{"formula": "Au1 O2 Zn1", "sg": "P-1", "case": "(11-1) surface", "xc": "ML-r2SCAN meta-GGA", "adsorption energy of H by r2SCAN [eV]": -0.9}
{"formula": "Au2 Ge3", "sg": "R-3m", "case": "(0001) surface", "xc": "ML-RPBE", "adsorption energy of H by RPBE [eV]": 0.4}
{"formula": "Mg4 Ni3 Zn1", "sg": "Pmm2", "case": "(221) surface", "xc": "ML-RPBE", "adsorption energy of N by RPBE [eV]": -0.3}
{"formula": "Ca1 Ir1 O3", "sg": "C2/c", "case": "(130) surface", "xc": "ML-r2SCAN meta-GGA", "adsorption energy of H by r2SCAN [eV]": -1.4}
{"formula": "Ga1 Hf1 Mg1 Pd1 Pt4", "sg": "P21/m", "case": "(101) surface", "xc": "an ML model of the study of adsorption in HSE06+D4 (starting from r2SCAN's structures)", "adsorption energy of CO by HSE06+D4 [eV]": -1.7}
{"formula": "Ni1 Pb1 Zn4", "sg": "P4/nbm", "case": "(332) surface", "xc": "ML-RPBE", "adsorption energy of H by RPBE [eV]": 0.0}
{"formula": "Rb2BaRaZr2Ta2O12", "sg": "Cmcm", "case": "(130) surface", "xc": "an ML model of the study of adsorption in HSE06 (starting from r2SCAN's structures)", "adsorption energy of F by HSE06 [eV]": 0.2}
{"formula": "BaAl2HfO6", "sg": "C2/c", "case": "(110) surface", "xc": "ML-r2SCAN meta-GGA", "adsorption energy of O by r2SCAN [eV]": 1.8}